Learned estimates of DFT results (not first-principles results)

Calculations on Ti₂Al₄V₃AgO₁₈ (space group R3̄c) with ML-r²SCAN yield an average linear thermal expansion coefficient at 300 K of 4.8 10⁻⁶/K.

Calculations on amorphous Sb₃₁Te₈Se₆₁ with ML-r2SCAN with HSE06's shift (remark: a learned potential made the glass; this method failed a lab check) yield a predicted E_Tauc of 1.10 eV.

Calculations on CaY₁₈Ge₉Ir₁₀ (space group P1̄) with ML-r²SCAN yield a plasma frequency of 1.66 eV.

Calculations on silicon dissolved at low concentration in fcc Ag with ML-r²SCAN yield an E_sol relative to the pure solute element of 0.88 eV.

Calculations on CaMn₃O₄ (space group Pm3̄m) with ML-r2SCAN+U yield a mh* of 1.84 m_0.

Calculations on NaUO₂(LuO₃) (space group Pbcm) with ML-r²SCAN yield a high-frequency dielectric constant of 4.00.

With ML-PBEsol, we obtain for a (213) slab of Ta₅PtSi₂ (space group I4/mcm) an E_vac − EF of 4.31 eV.

Calculations on Na₆GaP₃ (space group P4/mbm) with ML-HSE06 yield a high-frequency dielectric constant of 6.12.

Calculations on AgS3O6(PO4)2 (space group P21/m) with ML-r2SCAN+U yield a shear modulus of 12.3 GPa.

Calculations on amorphous Ti49Pb35Ta16 with ML-r²SCAN (remark: a learned potential made the glass; the modulus is about 15% above a fully relaxed glass's) yield an E of 66 GPa.

With ML-r²SCAN, we obtain for V₂Te₁₂Pd (space group P1) a ρ(300 K) of 175 micro-ohm cm.

Calculations on CaCuGaAt7 (space group Cc) with ML-r2SCAN+U (remark: without LO-TO splitting) yield a highest Γ-point phonon frequency of 229 cm⁻¹.

With ML-r²SCAN, we obtain for a film of Y₂Au on InAlP₂ (110) a specific interfacial energy of -1.28 J/m2.

Calculations on a (100) slab of Te₃Se (space group C2/m) with ML-PBEsol yield a surface energy per unit area of 0.20 J/m2.

Calculations on a film of YIr on Si (100), with interfacial Hf with ML-r2SCAN with HSE06 band edges (remark: this method failed a lab check) yield an n-type barrier height of 0.22 eV.

With ML-r2SCAN with HSE06 band edges, we obtain for a substitutional nitrogen impurity at the oxygen site (NO) in ordered Ge₀.₅Si₀.₅O₂ (space group P3₁21) (remark: further charges may be stable) a (0/−1) defect level above the top of the valence band of 3.59 eV.

Calculations on La₅SnTe₄ (space group I4/m) with ML-r2SCAN+rVV10 yield a predicted bandgap of 0.00 eV.

Calculations on the (10-13) surface of SrZn3O4 (space group P3121) (from the bulk band edges) with ML-r²SCAN yield an ionization potential of 5.48 eV.

With ML-r²SCAN, we obtain for a (100) slab of GdGaGe (space group I4₁md) a surface energy per unit area of 0.85 J/m2.

With ML-r2SCAN+rVV10, we obtain for Sb (0001) bonded to Ti-terminated 312 MAX-structured Ti₃AlC₂ (0001) (remark: this method failed a lab check) an ideal work of separation of 2.13 J/m2.

With ML-r2SCAN+rVV10, we obtain for amorphous Si₀.₆₁Ta₀.₃₉O₁.₃₆₁N₀.₅₅₆ (remark: a learned potential made the glass) a mass per unit volume of 5.05 g cm⁻³.

With ML-r2SCAN+rVV10, we obtain for Cs₄CuTa₃F₂₂ (space group P1̄) an enthalpy of formation of -3.28 eV/atom.

With ML-HSE06, we obtain for Li on Mg's site in Mg5SeS4 (space group I4/mmm) (remark: further charges may be stable) a (+1/0) defect level above the top of the valence band of 0.10 eV.

With ML-r2SCAN+rVV10, we obtain for a (011) slab of BiS₂ (space group Cmc2₁) a surface energy per unit area of 0.46 J/m2.